1. rhombohedral magnesium zirconate [R3c, #161], Br at an interstitial site (Br_i), growth conditions giving the lowest defect formation energy: ML-r2SCAN with HSE06 band edges (remark: further charges may be stable) defect formation energy with E_F halfway between the VBM and CBM 6.79 eV
2. tetragonal zinc beryllium telluride ZnBeTe2 [I-42d, #122], Cs replacing Te (Cs_Te), growth conditions giving the lowest defect formation energy: ML-r2SCAN+rVV10 with HSE06 band edges (remark: further charges may be stable) defect formation energy with E_F halfway between the VBM and CBM 3.54 eV
3. orthorhombic magnesium orthosilicate [Imma, #74], Al replacing Si (Al_Si): an ML model of the study of a defect (r2SCAN, against HSE06's band edges) (remark: further charges may be stable) defect formation energy for a midgap Fermi level, minimized over the allowed atomic chemical potentials -0.31 eV
4. monoclinic SrB2S4 [P2_1/c, #14], Se replacing S (Se_S), growth conditions giving the lowest defect formation energy: ML-r2SCAN with HSE06 band edges (remark: further charges may be stable) defect formation energy with E_F halfway between the VBM and CBM 0.24 eV
5. La4N2Se3 [C2/c], Mn on La's site, in the growth that favours it most: ML-r2SCAN+rVV10 with HSE06 band edges (remark: further charges may be stable) defect formation energy with E_F halfway between the VBM and CBM 1.79 eV
6. orthorhombic Sn2H2O3 [Pnma, #62], Ti replacing O (Ti_O): an ML model of the study of a defect (r2SCAN+rVV10, against HSE06's band edges) (remark: further charges may be stable) defect formation energy for a midgap Fermi level, minimized over the allowed atomic chemical potentials 5.14 eV
7. orthorhombic lead uranate [Pbcm, #57], Nb replacing U (Nb_U), growth conditions giving the lowest defect formation energy: ML-r2SCAN with HSE06 band edges (remark: further charges may be stable) defect formation energy with E_F halfway between the VBM and CBM 1.36 eV
8. orthorhombic ZnAgP3O9 [P2_12_12_1, #19], Zn antisite on the Ag site (Zn_Ag), growth conditions giving the lowest defect formation energy: ML-r2SCAN with HSE06 band edges (remark: further charges may be stable) defect formation energy with E_F halfway between the VBM and CBM 1.70 eV
9. monoclinic BaGe(PO4)2 [C2/m, #12], native Ge interstitial (Ge_i), growth conditions giving the lowest defect formation energy: ML-r2SCAN with HSE06 band edges (remark: further charges may be stable) defect formation energy with E_F halfway between the VBM and CBM 3.86 eV
10. tetragonal mercury beryllium telluride HgBe7Te8 [P-42m, #111], H at an interstitial site (H_i): an ML model of the study of a defect (r2SCAN, against HSE06's band edges) (remark: further charges may be stable) defect formation energy for a midgap Fermi level, minimized over the allowed atomic chemical potentials 1.64 eV
11. triclinic phosphorus [P-1, #2], substitutional Ru (Ru_P), growth conditions giving the lowest defect formation energy: ML-r2SCAN+rVV10 with HSE06 band edges (remark: further charges may be stable) defect formation energy with E_F halfway between the VBM and CBM 2.85 eV
12. monoclinic indium sulfide In2S5 [C2/c, #15], S antisite on the In site (S_In), growth conditions giving the lowest defect formation energy: ML-r2SCAN+rVV10 with HSE06 band edges (remark: further charges may be stable) defect formation energy with E_F halfway between the VBM and CBM 0.89 eV
13. tetragonal calcium acetylide [I4/mmm, #139], Si replacing C (Si_C), growth conditions giving the lowest defect formation energy: ML-r2SCAN with HSE06 band edges (remark: further charges may be stable) defect formation energy with E_F halfway between the VBM and CBM 0.96 eV
14. hexagonal lanthanum cobalt gallium sulfide La3CoGaS7 [P6_3, #173], native Co interstitial (Co_i), growth conditions giving the lowest defect formation energy: ML-r2SCAN with HSE06 band edges (remark: further charges may be stable) defect formation energy with E_F halfway between the VBM and CBM 1.09 eV
15. triclinic digallium tritelluride [P1, #1], F replacing Te (F_Te), growth conditions giving the lowest defect formation energy: ML-r2SCAN+rVV10 with HSE06 band edges (remark: further charges may be stable) defect formation energy with E_F halfway between the VBM and CBM 1.38 eV
16. rhombohedral calcium selenide [R3m, #160], Li replacing Ca (Li_Ca), growth conditions giving the lowest defect formation energy: ML-r2SCAN+rVV10 with HSE06 band edges (remark: further charges may be stable) defect formation energy with E_F halfway between the VBM and CBM -0.06 eV